Surrogate-model predictions

When the P63/mmc Ru(0001)/I-42m V3S(101) interface is calculated with ML-r2SCAN+rVV10, the interfacial work of separation is 4.4 J/m^2.
We ran ML-r2SCAN+rVV10 on the Fm-3m Pt(111)/Fd-3m Y2Ti2O7(110) interface (remark: this method failed a lab check: work of separation) and found that its interfacial work of separation is 1 J/m^2.
We ran ML-r2SCAN+rVV10 on the P63/mmc Ti2AlC(0001)/Pm-3m ErMg(100) interface and found that its interfacial work of separation is 2.9 J/m^2.
When the Fm-3m Al(100)/I4/mmm Pt2Si(100) interface is calculated with ML-r2SCAN+rVV10, the interfacial work of separation is 3.1 J/m^2.
When the Pm-3m YPt3(100)/P42/m PdS(001) interface is calculated with ML-r2SCAN+rVV10 (remark: this method failed a lab check: work of separation), the interfacial work of separation is 2.4 J/m^2.
We ran ML-r2SCAN+rVV10 on Ni(001) on N-ended Ti3AlN(001) (antiperovskite structure) (remark: this method has passed no lab check, and failed one on pairs that react) and found that its interfacial work of separation is 4 J/m^2.
When Fm-3m HgF2(111) on P63/mmc Al5C3N(0001) is calculated with ML-r2SCAN+rVV10, the interfacial work of separation is 2 J/m^2.
We ran ML-r2SCAN+rVV10 on I41/amd Mo2N(100) on P4/mmm BaNb4O6(100) and found that its interfacial work of separation is 4.5 J/m^2.
When Sr(111) on GeO2(0001) (quartz structure) is calculated with ML-r2SCAN+rVV10 (remark: this method failed a lab check: a work of adhesion's change between two substrates), the interfacial work of separation is 1.4 J/m^2.
We ran ML-r2SCAN+rVV10 on Cmcm BaPd(010) on P6422 TaSi2(10-10) and found that its interfacial work of separation is 1.9 J/m^2.
When the Pm-3m ErMg(110)/I4/mcm Mo2B(001) interface is calculated with ML-r2SCAN+rVV10, the interfacial work of separation is 3.5 J/m^2.
We ran ML-r2SCAN+rVV10 on the Im-3m V(111)/I41md TaP(103) interface and found that its interfacial work of separation is 4 J/m^2.
When the I41/amd YSi2(001)/Pm-3m SrHg(100) interface is calculated with ML-r2SCAN+rVV10, the interfacial work of separation is 2 J/m^2.
When the Pm-3m ScAl3(110)/Pm-3m Ni3Si(110) interface is calculated with ML-r2SCAN+rVV10, the interfacial work of separation is 4.5 J/m^2.
When the I4/mmm WSi2(110)/Fd-3m LaRu2(100) interface is calculated with ML-r2SCAN+rVV10, the interfacial work of separation is 3.6 J/m^2.
We ran ML-r2SCAN+rVV10 on P4/mmm NbIr(101) on I4/mcm TiSb2(110) and found that its interfacial work of separation is 3 J/m^2.
When the P63mc CdS(0001)A/I4/mmm Rb2HgO2(101) interface is calculated with ML-r2SCAN+rVV10, the interfacial work of separation is 0.6 J/m^2.
When P4/nmm TaMoN(001) on I4/mmm Sr2ZnN2(001) is calculated with ML-r2SCAN+rVV10 (remark: this method failed a lab check: work of separation), the interfacial work of separation is 1 J/m^2.
When the R-3m KErS2(10-14)/Pm-3m CsCl(110) interface is calculated with ML-r2SCAN+rVV10, the interfacial work of separation is 0.5 J/m^2.
We ran ML-r2SCAN+rVV10 on the Cmcm ZrGe2(010)/P4/mmm MnIr(101) interface and found that its interfacial work of separation is 3.5 J/m^2.
We ran ML-r2SCAN+rVV10 on Pm-3m SrTl(111) on P63/mmc Cr2AlC(0001) and found that its interfacial work of separation is 2.4 J/m^2.
We ran ML-r2SCAN+rVV10 on the P6/mmm ZrB2(10-11)/P42/mnm RuO2(110) interface and found that its interfacial work of separation is 3.2 J/m^2.
When Pm-3m NiAl(111) on Pnma Co2Si(101) is calculated with ML-r2SCAN+rVV10, the interfacial work of separation is 4.3 J/m^2.
We ran ML-r2SCAN+rVV10 on the P63/mmc VP(10-10)/Pm-3m CoAl(110) interface and found that its interfacial work of separation is 2.9 J/m^2.
When the P63/mcm Zr5Al3C(10-10)/Pnma YScO3(100) interface is calculated with ML-r2SCAN+rVV10 (remark: this method failed a lab check: work of separation), the interfacial work of separation is 2 J/m^2.
We ran ML-r2SCAN+rVV10 on the P-31c Ti6O(10-10)/P63/mmc TiSe(10-10) interface and found that its interfacial work of separation is 2.7 J/m^2.
When the Pm-3m YPt3(110)/P63/mmc Be(0001) interface is calculated with ML-r2SCAN+rVV10, the interfacial work of separation is 4.4 J/m^2.
When the P-4m2 AlInP2(112) [zincblende (110)]/Pm-3m KMgF3(100) interface is calculated with ML-r2SCAN+rVV10, the interfacial work of separation is 0.6 J/m^2.
When the Cmcm Ta3N5(001)/P21 Te2O5(001) interface is calculated with ML-r2SCAN+rVV10, the interfacial work of separation is 1.3 J/m^2.
When I4/mmm Pt2Si(101) on Pnma PtSi(100) is calculated with ML-r2SCAN+rVV10, the interfacial work of separation is 2.6 J/m^2.
When the Pnma TiSi(110)/Pnma GdAlO3(100) interface is calculated with ML-r2SCAN+rVV10 (remark: this method failed a lab check: work of separation), the interfacial work of separation is 1.7 J/m^2.
We ran ML-r2SCAN+rVV10 on the Pm-3n Nb3Ge(111)/Fm-3m Rb2SnCl6(111) interface (remark: this method failed a lab check: work of separation) and found that its interfacial work of separation is 1.7 J/m^2.